Approximate values from a learned model for possibly hypothetical materials (not simulated directly).

At the ML-r2SCAN meta-GGA level, Mg5Zn [No. 65] shows a universal anisotropy of 1.85.